* C6H8FeN10O2 (space group Aea2, #41): ML-r2SCAN+rVV10 (remark: without LO-TO splitting) top zone-centre optical mode 3473 1/cm
* Ga9Sb6Se64Si21 glass: ML-r2SCAN+D3 (remark: a learned potential made the glass) ΔE_form -0.4 eV/atom
* Ba3Al6Si2O16 (space group C2), (001) surface, from the bulk band edges: ML-HSE06 VBM depth below vacuum 7.2 eV
* Mg8HgCd3Te12 (space group P1, #1): ML-r²SCAN r2SCAN high-frequency relative permittivity 5.9
* Sn4O(PO4)2 (space group P-1, #2), (121) face: ML-r²SCAN surface energy γ 0.3 J/m²
* Nb3RhPd2 (space group R3): ML-r²SCAN bulk modulus B 208 GPa
* ScMn6Ga6 (space group Immm, #71), (114) face: ML-r²SCAN E_vac − EF 4.3 eV
* largely disordered NiZr on amorphous HfO2 with 7 O/nm² between them: ML-r²SCAN (remark: a learned potential made the glass; this method failed a lab check) eWF 3.7 eV
* Y5InO8 (space group P3m1), (11-20) surface: ML-r²SCAN surface energy γ 1.0 J/m²
* YxBi1−xScO3 (x = 0.5)/LaScO3 heterostructure, coherently strained to (001)-oriented SrTiO3: an ML model of a dielectric-dependent hybrid with spin–orbit coupling (remark: this method failed a lab check) hole barrier from Y0.5Bi0.5ScO3 into LaScO3 1.0 eV
* MgMnGe4 (space group I4/mcm, #140): ML-r2SCAN+rVV10 bulk modulus B 70 GPa
* CoSe6Cl15 (space group Im-3m, #229): ML-r²SCAN ΔHf -0.4 eV/atom
* a-SiO2/a-HfO2 heterostructure with a ternary oxide interlayer of 75 cation% Yb and 25 cation% Ga: ML-r²SCAN (remark: a learned potential made the glass; this method failed a lab check; the HfO2 is largely crystalline) ΔVt -0.18 V
* film of I4/mmm Na4OI2(001) on Cmc2_1 Cs2S3(110): ML-r2SCAN+rVV10 (remark: this method failed a lab check) separation work 0.2 J/m²
* H-terminated diamond(111) contacted by ZrNi2Ga: ML-r²SCAN γ_int 0.3 J/m²
* Ca8Sb4H2O (space group I4/mmm, #139), (211) face: ML-r2SCAN+U VBM depth below vacuum 3.4 eV
* K3Ca2O6 (space group I4/mmm), neutral O vacancy, O-rich: ML-r2SCAN+rVV10 E_f 0.0 eV
* CaSnAl2Te4 (space group Cm, #8), (31-1) face: ML-r2SCAN+rVV10 surface energy γ 0.4 J/m²
* Se30Te39Ti31 glass: ML-r2SCAN+rVV10 (remark: a learned potential made the glass) per-atom formation energy -0.7 eV/atom
* SrMgC2O6 (space group C2/c, #15): ML-r²SCAN hole mass 4 m₀
* AlSb(110) contacted by ZrCr2: ML-r²SCAN γ_int 0.4 J/m²
* W0.44Y0.34Mg0.22O2.05 glass: ML-r2SCAN+rVV10 (remark: a learned potential made the glass) elastic modulus 70 GPa
* amorphous NbTaO5 on a Si substrate: ML-r2SCAN with hybrid band edges (remark: a learned potential made the glass; this method failed a lab check) conduction band offset (NbTaO5 relative to Si) 0.3 eV
* Ba2Au2SnAs (space group P-6m2), (10-10) surface: ML-RPBE CH3 adsorption energy (RPBE) 0.8 eV